Estimates, from a fitted model

# ML-estimated thermal conductivity λ [W/(m K)]; ML-estimated bulk modulus [GPa]; ML-estimated volume per atom V₀ [Å³]
andalusite-type Al2GeO5 | 6.1, 143, 11.11
Y1.95Dy0.05S3 | 2.23, 77, 23.3
NiVGe | 5.4, 163, 12.97
Sn0.5Ge0.5S | 1.09, 39.6, 22.6
CuLi2Ba2Ge2 | 1.19, 34.7, 25.1
CoBiTeO6 | 3.68, 142, 12.52
SbPbS2 | 1.12, 32.6, 25.8
CuSbSO | 1.22, 69, 16.29
AgScTe2 | 1.00, 46.8, 26.8
Rh3Ag3Co2Ga4S14 | 1.36, 83, 18.49
NbLu3Na2B6O17 | 2.56, 102, 11.21
tetragonal Ta5S2 (I4/mmm, No. 139) | 3.24, 175, 17.19
Ga4Al3K9B3As13 | 1.65, 28.9, 26.4
SrGeS2 | 1.62, 42.3, 24.9
RbHCl2F12 | 0.93, 12.0, 14.37
Ni2NdP2 | 20.8, 124, 14.61